Machine-learning estimates, not calculations

{"compound": "m-hafnium oxide", "system": "complex of substitutional selenium on the oxygen site and the vanadium interstitial", "method": "surrogate DFT-HSE06", "complex binding energy (neutral pair from neutral constituents, positive if bound) [eV]": 0.52}